Estimated by a model fitted to DFT

With ML-predicted r2SCAN+rVV10, we obtain for Cmcm InI(001) covered by Fm-3m Pt(110) (remark: this method failed a lab check: work of separation) a work per unit area to separate the interface into two free surfaces of 1.79 J/m2.
With ML-predicted r2SCAN+rVV10, we obtain for Fm-3m NdN(100) covered by Fm-3m ErAs(100) (remark: this method failed a lab check: work of separation) a work per unit area to separate the interface into two free surfaces of 1.13 J/m2.
Calculations on Pmna PdP2O6(010) covered by P4/nmm TaMoN(001) with ML-predicted r2SCAN+rVV10 (remark: this method failed a lab check: work of separation) yield a work per unit area to separate the interface into two free surfaces of 1.58 J/m2.
Calculations on Pm-3m SrMg(100) covered by Fm-3m Co2FeAl(111) with ML-predicted r2SCAN+rVV10 yield a work per unit area to separate the interface into two free surfaces of 2.88 J/m2.